the barium palladium molybdenum oxide Ba2PdMoO6 in P1, #1 was studied in ML-r²SCAN+U, where its electron effective mass equals 2.62 m₀.

the calcium tin oxide CaSn2O5 in P-1, #2 was studied in ML-r2SCAN, where its electron effective mass equals 0.33 m₀.

Within ML-r²SCAN+rVV10, Mg2Dy3K3Si3S14 in P1, #1 is found to have an electron effective mass of 1.65 m₀.

Si10H18Cl8NiO2 in P-1, #2 was studied in ML-r²SCAN+rVV10, where its electron effective mass equals 14.8 m₀.

Within ML-r²SCAN+rVV10, the thallium tin bromide TlSnBr3 in I41/acd, #142 is found to have an electron effective mass of 0.41 m₀.

Within ML-r2SCAN, the cesium copper rhodium fluoride CsCuRhF6 in Imma, #74 is found to have an electron effective mass of 8.3 m₀.

GaVO4 in I41md was studied in ML-r²SCAN+U, where its electron effective mass equals 1.76 m₀.

Within ML-r²SCAN+rVV10, the thallium lanthanum scandium selenide Tl3La2ScSe6 in C2/m, #12 is found to have an electron effective mass of 1.35 m₀.

RhCu2CaKO5 in Pbca, #61 was studied in ML-r2SCAN, where its electron effective mass equals 3.6 m₀.

Within ML-HSE06 with spin-orbit coupling where it matters, Ta2Nd2O7Cl2 in C2/m, #12 (carriers: electrons) is found to have an electron effective mass of 1.50 m₀.

Within ML-r²SCAN+U, the cesium thallium molybdenum fluoride Cs2TlMo3F12 in C2/m, #12 is found to have an electron effective mass of 1.37 m₀.

Within ML-r²SCAN, without spin-orbit coupling, over all directions, the strontium lanthanum scandium oxide Sr3LaScO6 in I4/mmm, #139 is found to have an electron effective mass of 0.91 m₀.

Within ML-r2SCAN, the potassium yttrium osmium oxide KY2OsO6 in P21/c, #14 is found to have an electron effective mass of 6.9 m₀.

Within ML-r²SCAN+rVV10, Li6HgGe4Te9Se in Imm2 is found to have an electron effective mass of 0.35 m₀.

PuRb2O2N4 in C2/m, #12 was studied in ML-r²SCAN+rVV10, where its electron effective mass equals 7.5 m₀.

Within ML-r2SCAN, the titanium tantalum oxide TiTaO4 in P21/c, #14 is found to have an electron effective mass of 1.23 m₀.